Estimates from a network trained on simulations for known or invented materials.

ML-r²SCAN and r²SCAN+rVV10 run on SiNF (Cmc21) finished: static permittivity = 4.7